Estimates for ideal, clean interfaces

1. NbRh3(111) [Pm-3m] on top of AlPO4(10-10) [P3_121]: ML-predicted r²SCAN+rVV10 (remark: this method failed a lab check: work of separation) work per unit area to separate the interface into two free surfaces 1.03 J m-2
2. CdS(11-20) [P6_3mc] on top of PbS(111) [Fm-3m]: ML-predicted r²SCAN+rVV10 work per unit area to separate the interface into two free surfaces 0.4 J m-2
3. TaP(101) [I4_1md] on top of Nb5Ge3(211) [I4/mcm]: ML-predicted r²SCAN+rVV10 work per unit area to separate the interface into two free surfaces 3.32 J m-2
4. YMg(100) [Pm-3m] on top of Ba2SnO4(001) [I4/mmm]: ML-predicted r²SCAN+rVV10 (remark: this method failed a lab check: work of separation) work per unit area to separate the interface into two free surfaces 1.33 J m-2
5. Pt2Si(101) [I4/mmm] on top of NbB(010) [Cmcm]: ML-predicted r²SCAN+rVV10 work per unit area to separate the interface into two free surfaces 4.28 J m-2
6. In(001) [I4/mmm] on top of Os(10-10) [P6_3/mmc]: ML-predicted r²SCAN+rVV10 work per unit area to separate the interface into two free surfaces 2.92 J m-2
7. NiAl(110) [Pm-3m] on top of SrGd2O4(001) [Pnma]: ML-predicted r²SCAN+rVV10 (remark: this method failed a lab check: work of separation) work per unit area to separate the interface into two free surfaces 1.17 J m-2
8. Zr2InN(0001) [P6_3/mmc] on top of KZnF3(100) [Pm-3m]: ML-predicted r²SCAN+rVV10 (remark: this method failed a lab check: work of separation) work per unit area to separate the interface into two free surfaces 2.9 J m-2
9. Li(110) on Ga-ended Ti2GaC(0001) (211 MAX structure): ML-predicted r²SCAN+rVV10 (remark: this method has passed no lab check, and failed one on pairs that react) reversible work per unit area to separate the interface into two free surfaces 2.04 J m-2
10. ZnSe(111)A [F-43m] on top of Na2S(111) [Fm-3m]: ML-predicted r²SCAN+rVV10 work per unit area to separate the interface into two free surfaces 0.55 J m-2
11. Pb(001) on MoC(10−10) (tungsten carbide structure): ML-predicted r²SCAN+rVV10 (remark: this method has passed no lab check, and failed one on pairs that react) reversible work per unit area to separate the interface into two free surfaces 1.47 J m-2
12. Ag(110) [Fm-3m] on top of Ta2N(10-10) [P-31m]: ML-predicted r²SCAN+rVV10 work per unit area to separate the interface into two free surfaces 2.4 J m-2
13. ZrNi3(10-10) [P6_3/mmc] on top of Cr2AlC(0001) [P6_3/mmc]: ML-predicted r²SCAN+rVV10 work per unit area to separate the interface into two free surfaces 5.02 J m-2
14. Sb(0001)/PbO(001) interface: ML-predicted r²SCAN+rVV10 (remark: this method failed a lab check: a work of adhesion's change between two substrates) reversible work per unit area to separate the interface into two free surfaces 0.29 J m-2
15. Pm-3m ZrRu(110) on P42/mnm MnF2(110): ML-predicted r²SCAN+rVV10 (remark: this method failed a lab check: work of separation) work per unit area to separate the interface into two free surfaces 1.93 J m-2
16. I-42d MgSiAs2(101) on I-42d AgGaS2(101): ML-predicted r²SCAN+rVV10 work per unit area to separate the interface into two free surfaces 0.87 J m-2
17. Si2N2O(110) [Cmc2_1] on top of SnS(100) [Pnma]: ML-predicted r²SCAN+rVV10 work per unit area to separate the interface into two free surfaces 0.8 J m-2
18. Pnma ZrGe(001) on Fd-3m ZrW2(110): ML-predicted r²SCAN+rVV10 work per unit area to separate the interface into two free surfaces 3.18 J m-2
19. Y2BiO2(101) [I4/mmm] on top of ZrMo2(110) [Fd-3m]: ML-predicted r²SCAN+rVV10 work per unit area to separate the interface into two free surfaces 2.35 J m-2
20. ZnSe(110) [F-43m] on top of ZnF2(110) [P4_2/mnm]: ML-predicted r²SCAN+rVV10 work per unit area to separate the interface into two free surfaces 0.32 J m-2
21. Fm-3m TiC(100) on P63/mmc V2GaC(0001): ML-predicted r²SCAN+rVV10 work per unit area to separate the interface into two free surfaces 4.53 J m-2
22. I41/amd Sn(110) on R-3m NaInSe2(01-12): ML-predicted r²SCAN+rVV10 (remark: this method failed a lab check: work of separation) work per unit area to separate the interface into two free surfaces 0.5 J m-2
23. BaTiO3(210) [P4mm] on top of HfSiO4(110) [I4_1/amd]: ML-predicted r²SCAN+rVV10 work per unit area to separate the interface into two free surfaces 1.29 J m-2
24. CoSn(0001) [P6/mmm] on top of Co(111) [Fm-3m]: ML-predicted r²SCAN+rVV10 work per unit area to separate the interface into two free surfaces 3.87 J m-2
25. FePt(100) [P4/mmm] on top of K2S(110) [Fm-3m]: ML-predicted r²SCAN+rVV10 (remark: this method failed a lab check: work of separation) work per unit area to separate the interface into two free surfaces 1.26 J m-2
26. Fm-3m LaTe(100) on Pm-3m HoHg(111): ML-predicted r²SCAN+rVV10 work per unit area to separate the interface into two free surfaces 1.38 J m-2
27. Ce(111)/B-terminated Ta2B(001) interface: ML-predicted r²SCAN+rVV10 (remark: this method has passed no lab check, and failed one on pairs that react) reversible work per unit area to separate the interface into two free surfaces 3.47 J m-2
28. Nb5N6(10-10) [P6_3/mcm] on top of CaGeN2(110) [I-42d]: ML-predicted r²SCAN+rVV10 (remark: this method failed a lab check: work of separation) work per unit area to separate the interface into two free surfaces 2.97 J m-2
29. Mg3NF3(100) [Pm-3m] on top of InAs(100) [F-43m]: ML-predicted r²SCAN+rVV10 work per unit area to separate the interface into two free surfaces 0.92 J m-2
30. Ti(0001) [P6_3/mmc] on top of RbHoS2(0001) [R-3m]: ML-predicted r²SCAN+rVV10 (remark: this method failed a lab check: work of separation) work per unit area to separate the interface into two free surfaces 0.36 J m-2
31. Cu6Sn5(100) [C2/c] on top of Mo3Te4(01-12) [R-3]: ML-predicted r²SCAN+rVV10 work per unit area to separate the interface into two free surfaces 0.94 J m-2
32. P63/mcm Sc5Si3(0001) on Pm-3m CoGa(111): ML-predicted r²SCAN+rVV10 work per unit area to separate the interface into two free surfaces 3.82 J m-2